Machine-learning estimates, not calculations

With ML-predicted HSE06, we obtain for the magnesium–nitrogen complex (Mg(Al)–N(i)) in 2H-aluminium nitride an E_bind (Mg(Al)⁰ + N(i)⁺² → (Mg(Al)-N(i))⁺², energy released on pairing) of 1.78 eV. With ML-HSE06, we obtain for the vacancy–manganese complex (V(N)–Mn(i)) in wurtzite gallium mononitride (#186) an E_bind (V(N)⁺¹ + Mn(i)⁰ → (V(N)-Mn(i))⁺¹, energy released on pairing) of 1.52 eV.